ML-r2SCAN+rVV10 with HSE06 band edges predicts that monolayer ZrSe3 in contact with VS2 (remark: this method failed a lab check) has an Ec − EF at the interface of 0.9 eV. ML-r2SCAN+rVV10 with HSE06 band edges gives monolayer PbI2 in contact with NbN(100) (remark: this method failed a lab check) an Ec − EF at the interface of 0.1 eV. ML-r2SCAN+rVV10 with HSE06 band edges gives monolayer WSSe (Se side down) in contact with Cu3Au(111) (remark: this method failed a lab check) an Ec − EF at the interface of 0.9 eV. ML-r2SCAN+rVV10 with HSE06 band edges predicts that monolayer HfSe2 in contact with Ru(0001) (remark: this method failed a lab check) has an Ec − EF at the interface of 0.3 eV. ML-r2SCAN+rVV10 with HSE06 band edges gives monolayer MoS2 in contact with AuIn2(111) (remark: this method failed a lab check) an Ec − EF at the interface of 0.4 eV. ML-r2SCAN+rVV10 with HSE06 band edges gives monolayer h-BN in contact with Cd(0001) (remark: this method failed a lab check) an Ec − EF at the interface of 2.4 eV. ML-r2SCAN+rVV10 with HSE06 band edges gives monolayer α-In2Se3 (tetrahedral In down) in contact with Au(110) (remark: this method failed a lab check) an Ec − EF at the interface of 0.3 eV. ML-r2SCAN+rVV10 with HSE06 band edges predicts that monolayer InSe on Zn(0001) (remark: this method failed a lab check) has an Ec − EF at the interface of 0.2 eV. ML-r2SCAN+rVV10 with HSE06 band edges gives monolayer TiS3 in contact with IrO2(110) (remark: this method failed a lab check) an Ec − EF at the interface of 0.1 eV. ML-r2SCAN+rVV10 with HSE06 band edges gives monolayer WSe2 in contact with MoSi2(110) (remark: this method failed a lab check) an Ec − EF at the interface of 0.6 eV. ML-r2SCAN+rVV10 with HSE06 band edges gives monolayer BiOI in contact with Ag(100) (remark: this method failed a lab check) an Ec − EF at the interface of -0.6 eV. ML-r2SCAN+rVV10 with HSE06 band edges predicts that monolayer PbI2 in contact with W(110) (remark: this method failed a lab check) has an Ec − EF at the interface of 1.1 eV.